According to ML-r²SCAN, MgZrCo (Cmcm) has a plasma energy of 3.53 eV. At the ML-r²SCAN level, FePd<sub>4</sub>Pt<sub>4</sub> (Pmc2<sub>1</sub>) shows a plasma energy of 4.76 eV. According to ML-r²SCAN, CuSi<sub>6</sub>Ni<sub>3</sub>Au<sub>8</sub> (Cmmm) has a plasma energy of 4.71 eV. At the ML-r²SCAN level, Sr2CaTm3S6 (Cm) shows a plasma energy of 3.87 eV. According to ML-r²SCAN, Ni<sub>2</sub>PtSi<sub>4</sub> (C2/m) has a plasma energy of 5.30 eV. At the ML-r²SCAN level, BaLa<sub>2</sub>Sc<sub>9</sub> (R-3m) shows a plasma energy of 1.82 eV. According to ML-r²SCAN, Zr<sub>2</sub>Ga<sub>2</sub>InAs (I4mm) has a plasma energy of 4.04 eV. At the ML-r²SCAN level, Np2Zn12AsPd3Rh18 (P4/mmm) shows a plasma energy of 3.20 eV. At the ML-r²SCAN level, YGa<sub>3</sub> (P6<sub>3</sub>/mmc) shows a plasma energy of 4.60 eV. At the ML-r2SCAN+rVV10 level, FrLuCuS<sub>3</sub> (Cmcm) shows a plasma energy of 1.88 eV. According to ML-r²SCAN, SmCuIn (P-62m) has a plasma energy of 3.27 eV. According to ML-r²SCAN, Pd<sub>5</sub>In<sub>2</sub>Sb (I4/mmm) has a plasma energy of 5.46 eV.